Within ML-DFT (r2SCAN), PtCdAl2 (Cmcm, no. 63) is found to have a bulk modulus of 114 GPa.